Estimates, from a fitted model

For each compound: ML-estimated average atomic volume [Å³]; ML-estimated Debye temperature [K]; ML-estimated melting point [K]; ML-estimated Young modulus [GPa]; ML-estimated room-temperature thermal conductivity [W m⁻¹ K⁻¹]
Pr3AsO3 19.52, 315, 2124, 111, 2.04
Ca4Ba3B3O9F5 13.84, 391, 1670, 95, 2.04
Re2Si4Ir 13.75, 402, 2024, 294, 13.1
TlPS2 25.1, 155, 693, 23.7, 1.13
TaLaCa2O6 13.75, 436, 2458, 176, 2.11
TcAg2H6N2O4F6 11.30, 208, 432, 19.1, 0.73
CeRu1.6Co0.4Si2 16.66, 343, 1868, 187, 7.3
Ti2MnB2 10.65, 779, 2323, 401, 45.1
Hf6H7NClO4 10.74, 352, 1619, 157, 10.6
LaTe2H5O8 (P212121) 12.27, 284, 781, 48.4, 1.01
NaScSi1.9Ge0.1O6 11.49, 664, 1696, 159, 5.3
FeSmAsF 16.76, 307, 1582, 114, 2.83
C6H5Sb 12.71, 219, 488, 12.9, 4.05
Co3PH6PbSO14 9.93, 389, 855, 76, 1.59
Na3H2OsS6 20.0, 208, 685, 24.9, 1.25
Ca2O 24.9, 337, 1619, 42.1, 78
ScGe2Pt2 16.96, 201, 1511, 77, 14.4
Ag16AlCl12F24LiO4 17.09, 168, 547, 23.6, 0.51
Ba2Sr3H6I2O7 16.96, 230, 1113, 41.5, 1.39
Cs3AsS4 (R3c) 35.2, 130, 907, 14.3, 0.70
TiH6C2Br3O2 15.00, 193, 443, 15.5, 1.46
Pt2BaGe2 21.4, 206, 1546, 85, 11.2
RbPPtS4 (I4/mcm) 26.6, 164, 891, 22.9, 1.49
Cd3TeH2CO8 12.20, 273, 992, 58, 1.07